Estimates from a network trained on simulations.

formula  symmetry  system  theory  remark  result
BaSr$_{3}$Sn$_{2}$(111) surface  Pmc2$_{1}$  from the bulk band edges  ML-r²SCAN  -  ionization energy 2.51 eV
Ti3Zn7In8Ge7N26  P3m1  -  ML-r²SCAN  -  ΔH$_{f}$ -0.35 eV/atom
CuGaO$_{2}$  R-3m  -  ML-HSE  -  ε$_{∞}$ 4.77
RbTmO$_{2}$  R-3m  neutral vacant oxygen site, O-rich conditions  ML-HSE  -  defect formation enthalpy ΔH$_{f}$ 6.94 eV
LiBr(100)/OsSb$_{2}$(010) interface  -  -  ML-r2SCAN+rVV10 with HSE06 band edges  -  VBO (LiBr − OsSb$_{2}$) -1.90 eV
ZrCrSb$_{2}$P$_{3}$O$_{16}$  P2  -  ML-r²SCAN  -  average electron effective mass 0.92 mₑ
Rb$_{4}$KCuSb$_{2}$  P-1  -  ML-r²SCAN  -  average electron effective mass 0.246 mₑ
non-crystalline (In$_{2}$O$_{3}$)$_{0.46}$(Ta$_{2}$O$_{5}$)$_{0.34}$(Al$_{2}$O$_{3}$)$_{0.2}$  -  -  ML-r²SCAN  a learned potential made the glass  ε$_{s}$ 15.7
Pt(111)–MgTiO$_{3}$(0001) interface  -  -  ML-r2SCAN+rVV10 with HSE06 band edges  -  n-type Schottky barrier 3.32 eV
C$_{36}$H$_{16}$N$_{4}$O$_{2}$  P-1  -  ML-r2SCAN+rVV10  -  ΔH$_{f}$ 0.06 eV/atom
MgSe2O5  Pbcn  Cl on O's site  ML-r2SCAN with HSE06 band edges  further charges may be stable  trap level E$_{t}$ − E$_{v}$ (+/0) 2.34 eV
Ti$_{3}$Ag/amorphous HfO$_{2}$ gate stack  -  -  ML-r²SCAN  a learned potential made the glass  unrelaxed work of separation 3.16 J/m^2